Machine-learning estimates, not calculations

A defect pair of F on the Sb site and vanadium at an interstitial site in zincblende gallium antimonide (F-43m, no. 216) was studied in ML-predicted HSE06, where its association energy (energy released on pairing) for n-type limit, EF = Ec equals 1.2 eV.

Within ML-HSE06, the Ag_Ti–H_i center in rutile titanium dioxide is found to have an association energy (energy released on pairing) for EF = Ev + Eg/2 of 0.34 eV.

The Sr_In–Te_O center in InGaZnO4 (IGZO) (P2/m, no. 10) (an ordered alloy) was studied in ML-HSE06, where its association energy (energy released on pairing) for p-type limit, EF = Ev equals 1.74 eV.

The Ta_Ga–F_i center in wurtzite gallium nitride (P63mc, no. 186) was studied in ML-estimated HSE06, where its association energy (energy released on pairing) for neutral pair from neutral constituents equals 3.3 eV.

The C_Si–Ca_C center in 4H-silicon carbide was studied in estimated HSE06, where its association energy (energy released on pairing) for neutral pair from neutral constituents equals 2.53 eV.

The Al_In–Sn_In center in zincblende indium phosphide (F-43m, no. 216) was studied in ML-HSE06, where its association energy (energy released on pairing) for neutral pair from neutral constituents equals -0.02 eV.

Within estimated HSE06, Al on Ge's site next to Nb on Ge's site in diamond-cubic Ge (Fd-3m) is found to have an association energy (energy released on pairing) for neutral pair from neutral constituents of 1.18 eV.

Within surrogate HSE06, the Zn_Al–Be_i center in α-alumina is found to have an association energy (energy released on pairing) for Zn_Al^0 + Be_i^2+ ⇌ (Zn_Al-Be_i)^2+ of 0.42 eV.

Within ML-estimated HSE06, the Al_Ga–Sn_Ga center in zincblende gallium arsenide is found to have an association energy (energy released on pairing) for neutral pair from neutral constituents of -0.01 eV.

The Ti_Y–H_i center in C-type yttrium oxide was studied in ML-predicted HSE06, where its association energy (energy released on pairing) for Ti_Y^+ + H_i^+ ⇌ (Ti_Y-H_i)^2+ equals 0.2 eV.

The V_Sn–Li_i center in rutile tin dioxide was studied in ML-predicted HSE06, where its association energy (energy released on pairing) for p-type limit, EF = Ev equals 1.28 eV.

The Cu_Si–O_i center in sinoite (disilicon dinitride oxide) was studied in ML-HSE06, where its association energy (energy released on pairing) for Cu_Si^3- + O_i^2- ⇌ (Cu_Si-O_i)^5- equals -2 eV.

A defect pair of H at an interstitial site and vanadium at an interstitial site in diamond cubic silicon was studied in ML-predicted HSE06, where its association energy (energy released on pairing) for n-type limit, EF = Ec equals 1.69 eV.

The Se_O–Sn_Hf center in monoclinic hafnium oxide (P21/c, no. 14) was studied in ML-estimated HSE06, where its association energy (energy released on pairing) for Se_O^0 + Sn_Hf^0 ⇌ (Se_O-Sn_Hf)^0 equals 0.61 eV.

The Pt_Ge–Sb_Si center in zincblende Si0.5Ge0.5 (an ordered alloy) was studied in ML-predicted HSE06, where its association energy (energy released on pairing) for EF = Ev + Eg/2 equals 0.53 eV.

Within surrogate HSE06, the Ca_Al–Sn_Al center in wurtzite aluminum nitride is found to have an association energy (energy released on pairing) for Ca_Al^- + Sn_Al^- ⇌ (Ca_Al-Sn_Al)^2- of -0.23 eV.